| Formula | Symmetry | Functional | Degree of transport spin polarisation [%] |
|---|---|---|---|
| Cr₂W₃Ni₂ | #14 | ML-r²SCAN | -1 |
| CaCrGd | #189 | ML-r²SCAN | 0 |
| Mo₁₃Ta₆N₁₀ | #122 | ML-r²SCAN | -7 |
| AuRh₈NiCo₂Ga₂Al₂ | #8 | ML-r²SCAN | 65 |